Surrogate-model predictions

beta-Ga2O3, complex of H at an interstitial site and Ni at an interstitial site at nearest-neighbour separation
functional: ML-estimated HSE06
complex binding energy for total charge +3: -0.66 eV

germanium, Sn_Ge-F_i pair
functional: estimated HSE06
binding energy (positive if they attract) (Sn_Ge(0) + F_i(+1) → Sn_Ge–F_i(+1)): -0.02 eV

CuAu-I ordered InGaAs2, missing In atom beside Sn in place of one Ga atom, an ordered alloy
functional: ML-predicted HSE06
binding energy of the complex formed via Sn_Ga(+1) + v_In(-2) + e⁻ → Sn_Ga–v_In(-2): 0.79 eV

rutile SnO2, 1NN complex of the Fe_i defect with a single Ag atom replacing Sn
functional: ML-predicted HSE06
binding energy when E_F lies at mid-gap: 3.23 eV

InGaZnO4 (P2/m), interstitial H directly beside Be occupying one Zn site, an ordered alloy
functional: estimated HSE06
binding energy in the neutral charge state: 0.36 eV

hexagonal La2O3 (P-3m1), Ga_O substitution paired with a hydrogen interstitial
functional: ML-estimated HSE06
pair binding energy (Ga_O(+1) + H_i(+1) → Ga_O–H_i(+2)): 0.72 eV

monoclinic HfO2 (P21/c), Cu in place of one Hf atom paired with interstitial Mn
functional: estimated HSE06
fixed-charge binding energy for Cu_Hf(-3) + Mn_i(-1) → Cu_Hf–Mn_i(-4): 0.25 eV

wurtzite AlN, As occupying one N site directly beside the Ca_Al substitutional defect
functional: ML-HSE06
energy released by the reaction As_N(+2) + Ca_Al(0) → As_N–Ca_Al(+2): 1.99 eV

α-Al2O3, Cd_Al-Li_Al pair
functional: ML-estimated HSE06
stabilization energy of the pair in Cd_Al(-1) + Li_Al(-2) → Cd_Al–Li_Al(-3): -0.87 eV

bixbyite Y2O3, Mg_Y-Ta_Y pair
functional: ML-estimated HSE06
binding energy (positive if they attract) (Mg_Y(-1) + Ta_Y(-1) → Mg_Y–Ta_Y(-2)): -0.02 eV

Hf0.5Zr0.5O2 in hafnia's polar orthorhombic form, with Hf and Zr in alternate (001) planes, nearest-neighbor pair of Ca replacing a Hf atom and C substituting for Hf
functional: ML-HSE06
binding energy (positive if they attract) (Fermi level at the conduction band's bottom): -0.65 eV

MgO (Fm-3m), C occupying one Mg site paired with substitutional Nb on the Mg site at nearest-neighbour distance
functional: estimated HSE06
binding energy (positive if they attract) (C_Mg(-1) + Nb_Mg(0) → C_Mg–Nb_Mg(-1)): 2.6 eV

β-Si3N4, nearest-neighbour configuration of Mg at a site normally held by Si and one Y atom in place of a host Si atom
functional: surrogate HSE06
binding energy of the pair in charge state +1: 1.4 eV

α-BeO, Ti occupying one Be site and a vacant Be site side by side
functional: ML-estimated HSE06
stabilization energy of the pair in Ti_Be(+2) + v_Be(-1) → Ti_Be–v_Be(+1): 1.92 eV

bixbyite In2O3 (Ia-3), nearest-neighbour pair of Y occupying one In site and Mg on the In sublattice
functional: ML-predicted HSE06
charge-conserving binding energy for Mg_In(+1) + Y_In(0) → Mg_In–Y_In(+1): 0.21 eV

silicon, Pd_Si-Cr_i pair
functional: estimated HSE06
binding energy with the Fermi level at mid-gap: 1.07 eV

4H-CSi, pair made of a vanadium-for-Si substitution and an In-for-Si substitution
functional: surrogate DFT-HSE06
binding energy (neutral pair from neutral constituents, positive means attraction): 1.43 eV

wurtzite GaN, C-on-Ga substitution immediately neighbouring K on the Ga sublattice
functional: estimated HSE06
binding energy in the neutral charge state: 4.14 eV

C (Fd-3m), first-neighbour pair formed by one N atom in an interstitial position and the Mg-on-C substitution
functional: surrogate HSE06
charge-conserving binding energy for Mg_C(0) + N_i(+1) → Mg_C–N_i(+1): 4.59 eV

sinoite (Si2N2O), Ti on Si's site next to Ti on Si's site
functional: surrogate HSE06
neutral-state association energy: 0.24 eV

monoclinic ZrO2, Zn_Zr-Na_i complex
functional: ML-predicted HSE06
E_B (neutral): 4.93 eV

rhombohedral LaAlO3 (R-3c), Be on Al's site next to C on La's site
functional: ML-predicted HSE06
pair binding energy at total charge +2: 1.22 eV

bulk 2H-MoS2, complex of a single Al atom replacing Mo and one Nb atom in place of a host Mo atom at nearest-neighbour separation
functional: surrogate HSE06
equilibrium binding energy at mid-gap: -0.63 eV

zinc-blende GaSb (F-43m), Ga on Sb's site next to Ta on Ga's site
functional: ML-HSE06
binding energy evaluated at the conduction band's bottom: 0.23 eV